* samarium copper antimonide (SmCuSb) (P-62m): ML-r²SCAN bulk resistivity at room temperature 53 uOhm cm
* nickel palladium fluoride (Ni2PdF8) (C2/m), (010)-oriented surface, from the bulk band edges: ML-HSE ionisation energy 10.24 eV